| crystal | theory | remark | estimated Tauc gap [eV] |
|---|---|---|---|
| amorphous Ti64W18Hf18 oxide | ML-r2SCAN with HSE06's shift | a learned potential made the glass; this method failed a lab check | 4.01 |
| glassy Y-W-O (cation ratio Y:W = 88:12) | ML-r2SCAN with HSE06's shift | a learned potential made the glass; this method failed a lab check | 4.39 |
| amorphous Al48Ti28Hf24 oxide | ML-r2SCAN with HSE06's shift | a learned potential made the glass; this method failed a lab check | 4.33 |
| glassy Zn-Si-O (cation ratio Zn:Si = 90:10) | ML-r2SCAN with HSE06's shift | a learned potential made the glass; this method failed a lab check | 2.48 |
| amorphous Si66P15B13Y6 oxide | ML-r2SCAN with HSE06's shift | a learned potential made the glass; this method failed a lab check | 7.17 |
| glassy Zn-B-O (cation ratio Zn:B = 80:20) | ML-r2SCAN with HSE06's shift | a learned potential made the glass; this method failed a lab check | 2.81 |
| glassy Te-Sb-Ga (31 at.% Sb and 15 at.% Ga, balance Te) | ML-r2SCAN with HSE06's shift | a learned potential made the glass; this method failed a lab check | 0.70 |
| glassy niobium silicon zirconium oxide (Nb₀.₃₆Si₀.₃₇Zr₀.₂₇O₂.₁₈) | ML-r2SCAN with HSE06's shift | a learned potential made the glass; this method failed a lab check | 4.55 |